Learned estimates of DFT results for possibly hypothetical materials (not first-principles results)

With ML-r2SCAN+rVV10, we obtain for monoclinic C<sub>9</sub>H<sub>14</sub>N<sub>2</sub>O<sub>2</sub>S<sub>2</sub> [Cm] an energy offset between the first and second valence bands of 0.040 eV.
With ML-r2SCAN+rVV10, we obtain for monoclinic C<sub>10</sub>H<sub>14</sub>BrNO<sub>3</sub> [P2<sub>1</sub>] an energy offset between the first and second valence bands of 0.001 eV.
Calculations on orthorhombic MgK<sub>2</sub>Cl<sub>4</sub> [Pna2<sub>1</sub>] with ML-r2SCAN+rVV10 yield an energy offset between the first and second valence bands of 0.002 eV.
With ML-r2SCAN+rVV10, we obtain for monoclinic Ge<sub>10</sub>H<sub>14</sub>O<sub>4</sub>Pd [P2<sub>1</sub>/c] an energy offset between the first and second valence bands of 0.010 eV.